Machine-learning estimates, not calculations

orthorhombic ruthenium diboride (110)/fcc rhodium (100) stack / ML-estimated r²SCAN+rVV10 / interfacial work of separation: 4.95 J/m2